Crystal, Theory, Remark, n-type SBH [eV]
Ti6O(0001)/Na3P(0001) stack, ML-r2SCAN+rVV10 with HSE06 band edges, this method failed a lab check, -0.38
"Cmcm NiB(111) on Cmc21 Si2N2O(110), fit 2", ML-r2SCAN+rVV10 with HSE06 band edges, this method failed a lab check, 4.13
"NdSe(100)/BP(110) stack, lattice match 2", ML-r2SCAN+rVV10 with HSE06 band edges, this method failed a lab check; 4f levels left out, 1.32
Au(100)/ZnRh2O4(111) stack, ML-r2SCAN+rVV10 with HSE06 band edges, this method failed a lab check, 1.73
Cu(110)/CuInTe2(110) stack, ML-r2SCAN+rVV10 with HSE06 band edges, this method failed a lab check, 0.31
Pm-3m NdHg(110) on R-3m Cs2O(0001), ML-r2SCAN+rVV10 with HSE06 band edges, this method failed a lab check; 4f levels left out, 1.56
PtGe(101)/Cs2GeF6(111) stack, ML-r2SCAN+rVV10 with HSE06 band edges, this method failed a lab check, 3.39
Cr2AlC(0001)/Bi2OS2(001) stack, ML-r2SCAN+rVV10 with HSE06 band edges, this method failed a lab check, -0.43
NbB(010)/BeP2(110) stack, ML-r2SCAN+rVV10 with HSE06 band edges, this method failed a lab check, 0.83
Cu(111)/FeS2(100) stack, ML-r2SCAN+rVV10 with HSE06 band edges, this method failed a lab check, 0.42
"P63/mmc Ti2GaN(0001) on P42/mnm MgF2(101), fit 2", ML-r2SCAN+rVV10 with HSE06 band edges, this method failed a lab check, 2.68
TaO2(100)/ZnAl2O4(110) stack, ML-r2SCAN+rVV10 with HSE06 band edges, this method failed a lab check, 2.11
TaIr3(100)/rock-salt ZnSe(100) stack, ML-r2SCAN+rVV10 with HSE06 band edges, this method failed a lab check, -0.27
Imm2 Cu2SnTe3(010) on R3m Sb2TeSe2(0001), ML-r2SCAN+rVV10 with HSE06 band edges, this method failed a lab check, -0.01
Sn(110)/Ba3SiO5(110) stack, ML-r2SCAN+rVV10 with HSE06 band edges, this method failed a lab check, 2.23
AlB2(0001)/K3Sb(10-11) stack, ML-r2SCAN+rVV10 with HSE06 band edges, this method failed a lab check, 0.51